Machine-learning estimates, not calculations

We ran ML-HSE06 on the 1NN complex of B substituting for In with Zn substituting for In in InGaZnO4 (P2/m) (an ordered alloy) (remark: shallow levels aren't counted) and found that its transition level for +2/+1 relative to the VBM is 0.08 eV.
We ran surrogate HSE06 on silicon substituting for oxygen next to a lithium atom at an interstitial site in monoclinic HfO2 (remark: shallow levels aren't counted) and found that its ε(0/-1) above the valence band maximum is 3.17 eV.
We ran estimated HSE06 on the Sn_Ge-V_Si complex in zinc-blende SiGe (F-43m) (an ordered alloy) (remark: shallow levels aren't counted) and found that its position of the -1/-2 level above the VBM is 0.81 eV.
We ran ML-HSE06 on the S_O-Zr_Ge complex in rutile GeO2 (remark: shallow levels aren't counted) and found that its +2/0 level relative to the VBM is 1.02 eV.
We ran estimated HSE06 on one O atom in place of a host Y atom immediately neighbouring the Na_Y substitutional defect in cubic Y2O3 (remark: shallow levels aren't counted) and found that its (-4/-5) level measured from the valence band maximum is 4.56 eV.
When Si-site Be adjacent to Si-site vanadium in 4H-silicon carbide is calculated with ML-DFT-HSE06 (remark: shallow levels aren't counted), the trap level E$_t$ − E$_v$ (-2/-3) is 3.12 eV.
We ran surrogate HSE06 on the Ba_Zn-C_Zn complex in wurtzite ZnO (remark: shallow levels aren't counted) and found that its ε(+2/0) above the valence band maximum is 2.21 eV.
When a nearest-neighbor pair of a zirconium vacancy and a lanthanum atom occupying a zirconium site in HfZrO4 (Pc) (an ordered alloy) is calculated with surrogate HSE06 (remark: shallow levels aren't counted), the thermodynamic charge transition level (0/-1) from the valence band is 1.09 eV.
When a complex of Ga on the Zr site and interstitial O in m-ZrO2 is calculated with ML-predicted HSE06 (remark: shallow levels aren't counted), the +2/+1 charge-state transition energy above the VBM is 0.54 eV.
We ran ML-predicted HSE06 on C on In's site next to N on O's site in cubic In2O3 (remark: shallow levels aren't counted) and found that its transition level above valence band (+4/+3) is 1.24 eV.
We ran ML-estimated HSE06 on the nearest-neighbour pair of Ba occupying one Ga site and Sc occupying one Ga site in zinc-blende GaP (remark: shallow levels aren't counted) and found that its thermodynamic charge transition level (0/-1) from the valence band is 0.55 eV.
When a complex of C in place of one S atom and C on the S site in cubic ZnS is calculated with estimated HSE06 (remark: shallow levels aren't counted), the position of the -3/-4 level above the VBM is 2.76 eV.
We ran ML-predicted HSE06 on Zr on Sc's site next to interstitial Mn in cubic Sc2O3 (Ia-3) (remark: shallow levels aren't counted) and found that its energy of the +4/+3 transition above the valence band top is 1.6 eV.
We ran surrogate HSE06 on Lu occupying one Si site and the Li-on-Si substitution on neighbouring sites in β-Si3N4 (remark: shallow levels aren't counted) and found that its thermodynamic +1/0 level above the valence band is 0.45 eV.
When scandium substituting for gallium beside phosphorus substituting for gallium in β-Ga2O3 is calculated with ML-estimated HSE06 (remark: shallow levels aren't counted), the +2/0 level relative to the VBM is 3.65 eV.
When the Al_B-Ni_i pair in cubic BN is calculated with ML-estimated HSE06 (remark: shallow levels aren't counted), the location of ε(+2/+1) above the valence band edge is 0.88 eV.